Surrogate-model predictions

film of cubic Fe (100) on hexagonal Si₃N₄ (10-10) / surrogate r2SCAN+rVV10 (remark: this method failed a lab check: work of separation) / work of separation: 2.9 J/m²
film of rhombohedral Bi₂Te₂S (0001) on yellow TlI (001) / surrogate r2SCAN+rVV10 / work of separation: 0.3 J/m²
film of cubic FeCo (110) on cubic Sc₂O₃ (110) / surrogate r2SCAN+rVV10 (remark: this method failed a lab check: work of separation) / work of separation: 1.3 J/m²
P-6m2 MoP(10-11) on Pnma BaCu2Se2(001) / surrogate r2SCAN+rVV10 (remark: this method failed a lab check: work of separation) / work of separation: 2.2 J/m²
film of tetragonal TiAl₃ (112) on orthorhombic BaPdS₂ (010) / surrogate r2SCAN+rVV10 (remark: this method failed a lab check: work of separation) / work of separation: 1.2 J/m²
film of face-centered cubic Au (111) on cubic Ir (111) / surrogate r2SCAN+rVV10 / work of separation: 3.1 J/m²
film of orthorhombic perovskite SrNbO₃ (010) on orthorhombic HfSi₂ (010) / surrogate r2SCAN+rVV10 / work of separation: 2.6 J/m²
film of β-DyH₂ (110) on hexagonal SrIn₂P₂ (0001) / surrogate r2SCAN+rVV10 (remark: this method failed a lab check: work of separation) / work of separation: 1.4 J/m²
film of CaCu5-type ThIr₅ (10-10) on orthorhombic LaAsTe (001) / surrogate r2SCAN+rVV10 (remark: this method failed a lab check: work of separation) / work of separation: 2 J/m²
film of cubic MgAg (100) on monoclinic CuAl (001) / surrogate r2SCAN+rVV10 / work of separation: 2.2 J/m²
film of hexagonal Zn (0001) on rhombohedral MgAl₂Se₄ (0001) / surrogate r2SCAN+rVV10 (remark: this method failed a lab check: work of separation) / work of separation: 0.3 J/m²
film of trirutile ZnSb₂O₆ (100) on cubic PbTe (110) / surrogate r2SCAN+rVV10 / work of separation: 0.9 J/m²
film of hexagonal NdGa₂ (0001) on cubic BeSe (111)A / surrogate r2SCAN+rVV10 (remark: this method failed a lab check: work of separation) / work of separation: 1.9 J/m²
Pm-3m VTc(110) on P4/nmm PrSF(001) / surrogate r2SCAN+rVV10 (remark: this method failed a lab check: work of separation) / work of separation: 2 J/m²
film of tetragonal Pt₂Si (112) on CaCu5-type ThIr₅ (10-10) / surrogate r2SCAN+rVV10 / work of separation: 3.5 J/m²
film of hexagonal Ti₂GaC (0001) on B2 TbZn (111) / surrogate r2SCAN+rVV10 / work of separation: 3.2 J/m²